Within ML-r²SCAN, trigonal Mn6Rh2Ag (P-3m1, No. 164) is found to have a lowest bare plasma energy over all polarisations of 2.77 eV.
rhombohedral MnTeSe (R3m, No. 160) was studied in ML-r²SCAN+rVV10, where its lowest bare plasma energy over all polarisations equals 2.23 eV.
Within ML-r²SCAN, tetragonal YHoAlGaB4 (P4mm, No. 99) is found to have a lowest bare plasma energy over all polarisations of 2.99 eV.
Within ML-r²SCAN, WB2C (R-3m) is found to have a lowest bare plasma energy over all polarisations of 3.96 eV.
Within ML-r²SCAN, monoclinic ZnAg8In2 (C2/m, No. 12) is found to have a lowest bare plasma energy over all polarisations of 7.01 eV.
orthorhombic FeAl6 (Cmcm, No. 63) was studied in ML-r²SCAN, where its lowest bare plasma energy over all polarisations equals 2.64 eV.
Within ML-r²SCAN, rhombohedral LaIn2GaSi (R-3m, No. 166) is found to have a lowest bare plasma energy over all polarisations of 2.96 eV.
monoclinic Pd3Zn2In2 (C2/m, No. 12) was studied in ML-r²SCAN, where its lowest bare plasma energy over all polarisations equals 5.98 eV.
monoclinic Au6ZnIn5 (P2/m, No. 10) was studied in ML-r²SCAN, where its lowest bare plasma energy over all polarisations equals 7.53 eV.
monoclinic Mg4Ir2Au3 (C2/m, No. 12) was studied in ML-r²SCAN, where its lowest bare plasma energy over all polarisations equals 4.15 eV.
ZnRhPdCd (I-4m2) was studied in ML-r²SCAN, where its lowest bare plasma energy over all polarisations equals 5.18 eV.
Within ML-r²SCAN, orthorhombic Sc3RuP4 (Immm, No. 71) is found to have a lowest bare plasma energy over all polarisations of 1.89 eV.